Estimated by a model fitted to DFT

1. cubic LaH$_{2}$(110) grown on TaN(10-11) [P-6m2]: ML-estimated r²SCAN+rVV10 ideal work of separation 2.37 J m⁻²
2. cubic RbCaF$_{3}$(110) grown on tetragonal Si$_{3}$Ge(112) [diamond structure (110)]: ML-estimated r²SCAN+rVV10 ideal work of separation 1 J m⁻²
3. cubic ZrO$_{2}$(111) grown on cubic BeSe(111)A: ML-estimated r²SCAN+rVV10 ideal work of separation 1.81 J m⁻²
4. cubic AuZn(111) grown on tetragonal CaWO$_{4}$(001): ML-estimated r²SCAN+rVV10 (remark: this method failed a lab check: work of separation) ideal work of separation 0.72 J m⁻²
5. tetragonal MoSi$_{2}$(110) grown on cubic LiZn(111): ML-estimated r²SCAN+rVV10 ideal work of separation 1.9 J m⁻²
6. monoclinic LiTa$_{3}$O$_{8}$(110) grown on rhombohedral GaF$_{3}$(10-14): ML-estimated r²SCAN+rVV10 ideal work of separation 1.03 J m⁻²
7. I4/m Hf5Te4(110) on P-6m2 GaSe(0001): ML-estimated r²SCAN+rVV10 (remark: this method failed a lab check: work of separation) ideal work of separation 0.38 J m⁻²
8. hexagonal MoP(0001) grown on tetragonal Mo$_{2}$B(001): ML-estimated r²SCAN+rVV10 ideal work of separation 5.67 J m⁻²
9. cubic Mo(110) grown on cubic Co(111): ML-estimated r²SCAN+rVV10 ideal work of separation 5.16 J m⁻²
10. interface between Hf(0001) and B-ended ScB$_{2}$(11−21): ML-estimated r²SCAN+rVV10 (remark: this method has passed no lab check, and failed one on pairs that react) ideal work of separation 4.99 J m⁻²
11. Ga(010) on CeO2(110) (fluorite structure): ML-estimated r²SCAN+rVV10 (remark: this method failed a lab check: a work of adhesion's change between two substrates) ideal work of separation 1.5 J m⁻²
12. interface between Rh(001) and HfGeO$_{4}$(112): ML-estimated r²SCAN+rVV10 (remark: this method failed a lab check: a work of adhesion's change between two substrates) ideal work of separation 2.11 J m⁻²
13. P63/mmc V2GaC(0001) on Fm-3m Au(110): ML-estimated r²SCAN+rVV10 ideal work of separation 3.64 J m⁻²
14. TiO$_{2}$(101) [I4$_{1}$/amd] grown on rhombohedral RbDyO$_{2}$(10-14): ML-estimated r²SCAN+rVV10 ideal work of separation 1.07 J m⁻²
15. tetragonal HfO$_{2}$(101) grown on hexagonal MnTe(0001): ML-estimated r²SCAN+rVV10 ideal work of separation 0.36 J m⁻²
16. I4/mcm Ir3Si(101) on P-31m SrSb2O6(11-20): ML-estimated r²SCAN+rVV10 (remark: this method failed a lab check: work of separation) ideal work of separation 2.34 J m⁻²
17. Fm-3m ErSb(100) on Fd-3m Si(100): ML-estimated r²SCAN+rVV10 (remark: this method failed a lab check: work of separation) ideal work of separation 1.33 J m⁻²
18. P6422 TaSi2(0001) on Pmmn RuB2(100): ML-estimated r²SCAN+rVV10 ideal work of separation 4.02 J m⁻²
19. monoclinic Hf$_{2}$Te(100) grown on tetragonal Mn$_{2}$Au(001): ML-estimated r²SCAN+rVV10 ideal work of separation 2.18 J m⁻²
20. cubic Co(111) grown on rhombohedral NaBiO$_{3}$(0001): ML-estimated r²SCAN+rVV10 (remark: this method failed a lab check: work of separation) ideal work of separation 3.65 J m⁻²
21. cubic Mo(111) grown on cubic AlP(111)A: ML-estimated r²SCAN+rVV10 (remark: this method failed a lab check: work of separation) ideal work of separation 3.59 J m⁻²
22. cubic MgAu(111) grown on tetragonal Ti$_{4}$O$_{5}$(100): ML-estimated r²SCAN+rVV10 ideal work of separation 2.04 J m⁻²
23. cubic BeTe(110) grown on cubic MgAl$_{2}$O$_{4}$(110): ML-estimated r²SCAN+rVV10 ideal work of separation 1.46 J m⁻²
24. TaN(11-20) [P-6m2] grown on orthorhombic RuB$_{2}$(100): ML-estimated r²SCAN+rVV10 ideal work of separation 3.46 J m⁻²